Surrogate-model predictions

crystal & symmetry & case & method & result \\
\hline
zinc-blende CdTe & F-43m & 1NN complex of one O atom in place of a host Te atom with a single F atom replacing Te & surrogate HSE06 & defect-pair binding energy for F_Te(+1) + O_Te(0) → F_Te–O_Te(+1) 0.36 eV \\
Al2O3 & - & interstitially diffusing Re in the +2 charge state, corundum & estimated HSE06 & migration barrier 3.33 eV \\
diamond cubic Si & Fd-3m & single Na interstitial next to interstitial F & ML-estimated HSE06 & binding energy (positive if they attract) (between neutral defects) 1.5 eV \\
2H-WS2 & P63/mmc & nearest-neighbour configuration of a single Y atom replacing W and Cl on the S sublattice & estimated HSE06 & neutral-state association energy 2.12 eV \\